Machine-learning estimates, not calculations

With ML-estimated r²SCAN+rVV10, we obtain for a rhombohedral LaAlO₃ (101̄4)/cubic Bi₂Sn₂O₇ (110) stack a work of separation of 1.13 J/m2.